Estimates for ideal, clean interfaces

Formula & Theory & Remark & Work of separation [J/m²] \\
\hline
TaN(10$\bar{1}$0) (P$\bar{6}$m2)/cubic InP(110) interface & ML-predicted r2SCAN+rVV10 & this method failed a lab check: work of separation & 0.53 \\
hexagonal InN(10$\bar{1}$0)/B1 MgO(100) interface & ML-predicted r2SCAN+rVV10 & - & 1.16 \\
Fm-3m TbTe(100) on I23 Bi12GeO20(100) & ML-predicted r2SCAN+rVV10 & this method failed a lab check: work of separation & 1.44 \\
rhombohedral Ba$_3$Nb$_2$O$_8$(01$\bar{1}$2)/monoclinic Gd$_3$BiO$_3$(100) interface & ML-predicted r2SCAN+rVV10 & - & 1.21 \\
Fm-3m Pt(100) on I4/mmm NbPd3(112) & ML-predicted r2SCAN+rVV10 & - & 4.72 \\
Cmcm LaRh(010) on P6/mmm YB2(10-10) & ML-predicted r2SCAN+rVV10 & - & 3.57 \\
hexagonal LiPd(0001)/tetragonal MoB(001) interface & ML-predicted r2SCAN+rVV10 & - & 3.02 \\
tetragonal Ta$_5$Si$_3$(101)/body-centered cubic Nb(110) interface & ML-predicted r2SCAN+rVV10 & - & 4.33 \\